ML estimates for real and hypothetical materials

| Compound | Symmetry | Functional | ħω_p [eV] |
|---|---|---|---|
| NbHfS | P4/nmm | ML-r²SCAN | 4.1 |